# ML estimates for possibly hypothetical materials (not calculations)

SrMg5Sb4 (space group P-3m1)
functional: ML-r²SCAN+rVV10
cohesive energy of the solid: 2.96 eV per atom

BaCuMnO6 (space group C2)
functional: ML-DFT (r2SCAN)
formation enthalpy with spin-orbit coupling: -1.59 eV per atom

Zn16Hf15WO48 (space group R3)
functional: ML-r²SCANh
density ρ: 8.57 g/cc

AlVIn2Pd2Au2 (space group Cm)
functional: ML-DFT (r2SCAN)
reflectance dip wavelength: 542 nm